Output of a DFT surrogate (not calculations)

According to ML-r2SCAN+rVV10 with HSE06 band edges, NiAl(110) (Pm3̄m)/Al₄C₃(0001) (R3̄m) (remark: this method failed a lab check) has an electron barrier of 1.07 eV.
According to ML-r2SCAN+rVV10 with HSE06 band edges, Im-3m Cs(100) on C2/m SrBi2O4(100) (remark: this method failed a lab check) has an electron barrier of 0.19 eV.
At the ML-r2SCAN+rVV10 with HSE06 band edges level, TaN(100) (Fm3̄m)/AlYP₂(100) (P4̄m2) [zincblende (110)] (remark: this method failed a lab check) shows an electron barrier of 0.44 eV.
At the ML-r2SCAN+rVV10 with HSE06 band edges level, TiAl(110) (P4/mmm)/CaZn₂As₂(101̄1) (P3̄m1) (remark: this method failed a lab check) shows an electron barrier of 0.73 eV.
According to ML-r2SCAN+rVV10 with HSE06 band edges, Cr₃C(010) (Pnma)/MgTe(112̄0) (P6₃mc) (remark: this method failed a lab check) has an electron barrier of 0.96 eV.
According to ML-r2SCAN+rVV10 with HSE06 band edges, Im-3m Ta(100) on Pnma GeS(001), fit 3 (remark: this method failed a lab check) has an electron barrier of 1.09 eV.
At the ML-r2SCAN+rVV10 with HSE06 band edges level, TiSe(101̄0) (P6₃/mmc)/HfO₂(110) (Fm3̄m) (remark: this method failed a lab check) shows an electron barrier of 1.67 eV.
At the ML-r2SCAN+rVV10 with HSE06 band edges level, Y₅Si₃(101̄0) (P6₃/mcm)/CuAlO₂(011̄2) (R3̄m) (remark: this method failed a lab check) shows an electron barrier of 1.17 eV.
At the ML-r2SCAN+rVV10 with HSE06 band edges level, Pmmn TaNi3(010) on I41/amd NbBO4(110) (remark: this method failed a lab check) shows an electron barrier of 0.54 eV.
According to ML-r2SCAN+rVV10 with HSE06 band edges, HfB₂(101̄1) (P6/mmm)/CuAlS₂(101) (I4̄2d) (remark: this method failed a lab check) has an electron barrier of 1.63 eV.
According to ML-r2SCAN+rVV10 with HSE06 band edges, HfSi(110) (Pnma)/K₂SO₄(001) (Pnma) (remark: this method failed a lab check) has an electron barrier of 2.26 eV.
According to ML-r2SCAN+rVV10 with HSE06 band edges, MoTe₂(001) (P2₁/m)/Sc₄C₃(110) (I4̄3d) (remark: this method failed a lab check) has an electron barrier of 0.96 eV.
At the ML-r2SCAN+rVV10 with HSE06 band edges level, Nb₃B₂(111) (P4/mbm)/RbTmO₂(0001) (R3̄m) (remark: this method failed a lab check; 4f levels left out) shows an electron barrier of 4.43 eV.
At the ML-r2SCAN+rVV10 with HSE06 band edges level, YGe₃(010) (Cmcm)/TaON(111) (P2₁/c) (remark: this method failed a lab check) shows an electron barrier of 0.29 eV.
At the ML-r2SCAN+rVV10 with HSE06 band edges level, YZn(110) (Pm3̄m)/InSe(0001) (P6₃/mmc) (remark: this method failed a lab check) shows an electron barrier of 0.67 eV.
At the ML-r2SCAN+rVV10 with HSE06 band edges level, Ni₃Sn₄(100) (C2/m)/LiNbO₂(0001) (P6₃/mmc) (remark: this method failed a lab check) shows an electron barrier of 1.88 eV.